Estimates, from a fitted model

# ML-estimated room-temperature thermal conductivity [W/(cm K)]; ML-estimated volume per atom V₀ [Å^3]; ML-estimated enthalpy of formation from the elements [eV per atom]; ML-estimated Debye temperature [kelvins]
La3ScGaPt18, 0.148 17.4 -0.71 264
orthorhombic CaZnRuO4 (space group Pbca), 0.0326 12.0 -2.0 388
Tb2CdS4, 0.0262 25 -1.9 240
LiHoS2, 0.0287 20 -2.1 312
Ga2Se0.96Te2.04, 0.0175 29 -0.61 209
Rb2Ag4Mn3N12O24, 0.0116 13.6 -0.59 238
AgInSeO, 0.0110 18.0 -0.8 200
Ba0.4Mg0.6Ga2GeSe6, 0.0071 26 -0.9 222
La4Sn2As5, 0.0112 27 -1.2 252
ZrIrIn, 0.092 19.0 -0.75 249
Sc0.28Yb1.72Si2O7, 0.0403 12.4 -3.5 506
BeGeP2, 0.56 17.4 -0.36 554
orthorhombic Ga2Fe2Nd2O9 (space group Pbam), 0.0456 12.1 -2.6 490
ZnTiHg, 0.193 17.4 -0.19 260
Hf0.9Zr0.1N0.94, 0.52 11.7 -1.9 444
Cd0.62Hg0.38Te, 0.0104 34 -0.37 147
Tl4Cr15BiS24Se2, 0.0133 19.0 -0.8 286
GdNiP3, 0.0336 16.8 -0.9 404
CaSe0.05S0.95, 0.105 23 -2.5 431
LiTlTe2, 0.0093 30 -0.52 136
TiCuO3, 0.0408 11.0 -2.3 451
K3YGaP3, 0.0159 28 -0.79 252
LiErS2, 0.0301 20 -2.1 313
Zn2SiSnP4, 0.115 21 -0.33 406
Cd0.82Mn0.18Te, 0.0175 33 -0.50 154
cubic Cd3SnO (space group Pm-3m), 0.127 19.8 -0.39 143
europium thioaluminate, 0.0195 23 -1.8 303
BaH6O4Si4 (space group P21/c), 0.0248 14.4 -1.2 305
InPb2HO6, 0.0360 12.7 -1.2 318
InAs0.23P0.77, 0.170 26 -0.35 286
Ba2MgAs2, 0.0105 32 -1.2 214
NdOSbSe2, 0.0147 23 -1.7 215